Predictions of a model fitted to DFT for materials that may not exist (not first-principles results).

According to ML-DFT-r2SCAN, orthorhombic CuLu2SrO5 (space group #62) has a spacing of the two lowest conduction bands in the spin channel of the CBM of 0.00 eV.
At the ML-DFT-r2SCAN level, LiOsF8 (space group P4/nmm) shows a spacing of the two lowest conduction bands in the spin channel of the CBM of 0.00 eV.
At the ML-r²SCAN+U level, monoclinic FeCuSeO6 (space group #11) shows a spacing of the two lowest conduction bands in the spin channel of the CBM of 0.04 eV.
At the ML-r²SCAN+U level, triclinic CrCa2F8 (space group #2) shows a spacing of the two lowest conduction bands in the spin channel of the CBM of 2.31 eV.